Estimates, from a fitted model

# ML-estimated Debye temperature θ_D [K]; ML-estimated microhardness [GPa]
CeSb2Pd is 230 3.09
CeGaAg2 is 170 2.49
GePRe is 440 12.4
HfScSn2Pd2 is 300 5.4
ZrTaTiMnNb (Im-3m) is 280 5.1
Ca0.1Y0.9 is 220 0.65
Li4Cl2O (I4/mmm) is 510 1.33
Fe3W5 is 380 14.5
Eu2Si6O11 is 460 10.0
DyYO3 is 440 7.7
FeBi is 200 2.18
Ni0.27Ru1.73B is 480 12.5
SrLaCrO (P4/nmm) is 210 3.06
Nb0.92Zr0.08 is 250 1.81
TiMn3 is 440 7.2
V7N45 is 280 2.25